ML-HSE06+SOC predicts that Ga0.5In0.5As/Al0.25In0.75As, coherently strained to (001)-oriented In0.375Ga0.625As (remark: this method failed a lab check) has an electron barrier from the first layer into the second of 0.15 eV.
ML-r²SCAN with HSE06 band edges gives W replacing Nb in KLi4NbO5 (P-1) (remark: further charges may be stable) a transition level above valence band (+1/0) of 3.99 eV.
ML-HSE06+SOC gives AlAs0.1875P0.8125/GaAs0.9375P0.0625 on InP(001) (remark: this method failed a lab check) a hole barrier from the first layer into the second of -0.72 eV.
ML-r²SCAN+rVV10, averaged at 300 K predicts that AlZnTeSe (P1) has a mean hole mass of 0.63 mₑ.
ML-HSE06+SOC predicts that ZnSe/AlSb0.8125As0.1875, coherently strained to (001)-oriented ZnSe (remark: this method failed a lab check) has an electron barrier from the first layer into the second of -0.01 eV.
ML-DFT-r2SCAN gives La2W3O12 (Fddd) a mean electron mass of 2.17 electron masses.
ML-DFT-r2SCAN gives Ba2Lu3Mg10Ga3 (R3m) an estimated band gap of 0.00 eV.
ML-r²SCAN with HSE06's shift predicts that a-BInTiOx (B:In:Ti = 62:31:7) (remark: a learned potential made the glass; this method failed a lab check) has an estimated Tauc gap of 4.34 eV.
ML-r²SCAN+rVV10 gives CuNbO3 (P21/c) (temperature: 300) a mean lattice thermal conductivity with one isotope of each element at 300 K by the Boltzmann equation in r2SCAN of 2.65 W/(m K).
ML-r²SCAN+rVV10 gives U3Sb2Te (P-3m1) a plasma frequency of 1.99 eV.
ML-r²SCAN+rVV10 with HSE06 band edges predicts that tetragonal PrOCl(001) deposited on trigonal SiO2(10-11), fit 2 (remark: 4f levels left out) has a valence offset (film less substrate) of 1.53 eV.
ML-r²SCAN and r²SCAN+rVV10 gives GaCrSe3 (Cmc21) an electronic permittivity of 9.1.
ML-DFT-r2SCAN predicts that a neutral Co vacancy in Fe4Co4B (I4/mmm) (Co-rich) has a defect formation energy of 1.55 eV.
ML-r²SCAN+rVV10 gives the ZrTe2/1L-HfS2 junction a unrelaxed work of separation of 0.23 J/m².
an ML model of a dielectric-dependent hybrid+SOC predicts that β-Ga1.75In0.25O3/β-Al1.25In0.5Ga0.25O3, coherently strained to (001)-oriented β-AlGaO3 (remark: this method failed a lab check) has an electron barrier from the first layer into the second of 0.59 eV.
ML-r²SCAN+rVV10 gives Cs2AgPS4 (P-1) (remark: without LO-TO splitting) a top optical phonon of 562 cm⁻¹.
an ML model of a dielectric-dependent hybrid+SOC predicts that KSbO3/KNbO3, coherently strained to (001)-oriented Ba0.5Sr0.5Sn0.25Ti0.75O3 (remark: this method failed a lab check) has an electron barrier from the first layer into the second of 1.88 eV.
ML-DFT-r2SCAN predicts that Ru/diamond(110) has an interface energy of 4.33 J/m².
ML-DFT-r2SCAN gives Ca7Sc3Ni7Sn7N15 (Amm2) (remark: without LO-TO splitting) a top optical phonon of 799 cm⁻¹.
ML-DFT-r2SCAN gives Ti9Fe3BiO18 (1 0 0) (I4mm) a work function of 3.52 eV.
ML-DFT-r2SCAN predicts that Sr3Y2O6 (0 1 0) (Cmce) has a surface energy of 0.80 J/m².
ML-r²SCAN+rVV10 gives Na3ScBr6 (C2) a mean electron mass of 8.8 electron masses.
ML-r²SCAN+rVV10 gives BaZnAl2S5 (P21) a mean electron mass of 0.56 electron masses.
ML-r²SCAN with HSE06 band edges predicts that a native O interstitial in YVO4 (Cmcm) (remark: further charges may be stable) has a transition level above valence band (+1/0) of 1.64 eV.
ML-r²SCAN+rVV10 predicts that orthorhombic FeSe2(101) covered by fcc Au(100) (remark: this method failed a lab check) has a work of separation of 1.29 J/m².
ML-r²SCAN+rVV10 with HSE06 band edges predicts that Sb vacancy in Ga2InSb3 (I-4m2) (remark: further charges may be stable) has a transition level above valence band (0/-1) of 0.21 eV.
an ML model of the study of adsorption in HSE06+D4 (starting from r²SCAN's structures) predicts that the (101) surface of Ba6Y2Al4O15 (P2/c) has an adsorption energy of CO by HSE06+D4 of -1.00 eV.
ML-r²SCAN+U predicts that CeMn2SnO6 (0001) (R3) has a surface energy of 0.88 J/m².
ML-DFT-r2SCAN gives a Tl3Ir electrode on a-SiO2 (remark: a learned potential made the glass) a unrelaxed work of separation of 0.13 J/m².
ML-DFT-HSE06 gives a-Si-Al-Y-O-N (cation ratio Si:Al:Y = 55:25:20, N/(N+O) = 0.11) (remark: a learned potential made the glass) an estimated gap with tail states of 4.96 eV.
ML-DFT-r2SCAN gives Ti2WGa3 (1 5 1) (Cmmm) a surface energy of 1.86 J/m².
ML-DFT-r2SCAN predicts that Sr2Ca3P4 (P21/c) has a hole mass of 0.95 m_e.